Surrogate-model predictions

| crystal | space group | system | theory | remark | result |
|---|---|---|---|---|---|
| polar orthorhombic hafnium oxide | Pca21 | complex of a beryllium dopant on a hafnium site and a fluorine dopant on an oxygen site (Be_{Hf}–F_{O}) | estimated HSE06 | shallow levels aren't counted | (1-/1+) defect level above the top of the valence band 1.17 eV |
| diamond cubic silicon | - | complex of a substitutional zinc atom and the nitrogen interstitial (Zn_{Si}–N_{i}) | ML-HSE06 | - | binding energy (positive if bound) for neutral defects 1.73 eV |
| α-quartz silica | P3221 | complex of a silver dopant on a silicon site and interstitial oxygen (Ag_{Si}–O_{i}) | estimated HSE06 | - | binding energy (positive if bound) for Fermi level in the middle of the gap 1.61 eV |
| IGZO | P2/m | complex of an antimony dopant on a zinc site and interstitial zinc (Sb_{Zn}–Zn_{i}), ordered alloy | ML-estimated HSE06 | - | binding energy (positive if bound) for Fermi level in the middle of the gap -1.9 eV |
| diamond-cubic Ge | Fd-3m | Pt on Ge's site next to interstitial O | ML-estimated HSE06 | - | binding energy (positive if bound) for Pt_{Ge}× + O_{i}× -> (Pt_{Ge}-O_{i})× 0.54 eV |
| monoclinic zirconia | P21/c | complex of a calcium dopant on a zirconium site and a hafnium dopant on a zirconium site (Ca_{Zr}–Hf_{Zr}) | ML-estimated HSE06 | - | binding energy (positive if bound) for Ca_{Zr}′′ + Hf_{Zr}× -> (Ca_{Zr}-Hf_{Zr})′′ 0.02 eV |
| YAG | Ia-3d | interstitial tungsten diffusion, garnet, net charge +6 | estimated r2SCAN | - | migration barrier 1.96 eV |
| wurtzite ZnO | P63mc | K on Zn's site next to Mg on Zn's site | estimated HSE06 | - | binding energy (positive if bound) for Fermi level at the conduction band minimum 0.02 eV |
| HfZrO4 | Pc | P migration by the interstitial mechanism, ordered ferroelectric, charge +1 | ML-predicted r2SCAN | - | migration barrier 1.06 eV |
| h-boron nitride | P63/mmc | complex of an arsenic dopant on a boron site and the sodium interstitial (As_{B}–Na_{i}) | ML-HSE06 | - | binding energy (positive if bound) for As_{B}× + Na_{i}• -> (As_{B}-Na_{i})• 0.69 eV |
| lanthanum oxide | P-3m1 | interstitial tantalum diffusion, hexagonal, triply positive | ML-predicted r2SCAN | - | migration barrier 1.67 eV |
| rutile SnO2 | P42/mnm | N on O's site next to S on O's site | estimated HSE06 | - | binding energy (positive if bound) for Fermi level at the valence band maximum -2.8 eV |
| α-alumina | - | complex of a cadmium dopant on an aluminum site and a sulfur dopant on an oxygen site (Cd_{Al}–S_{O}) | ML-estimated HSE06 | shallow levels aren't counted | (1+/3+) defect level above the top of the valence band 1.39 eV |
| zinc-blende GaAs | F-43m | S on As's site next to interstitial Ni | ML-predicted HSE06 | - | binding energy (positive if bound) for S_{As}• + Ni_{i}× -> (S_{As}-Ni_{i})• 0.09 eV |
| wurtzite aluminum nitride | P63mc | complex of a calcium dopant on an aluminum site and an iron dopant on an aluminum site (Ca_{Al}–Fe_{Al}) | surrogate HSE06 | shallow levels aren't counted | (0/1+) defect level above the top of the valence band 0.46 eV |
| wurtzite beryllium oxide | - | complex of an arsenic dopant on a beryllium site and a sulfur dopant on an oxygen site (As_{Be}–S_{O}) | ML-predicted HSE06 | - | binding energy (positive if bound) for As_{Be}••• + S_{O}× -> (As_{Be}-S_{O})••• 0.86 eV |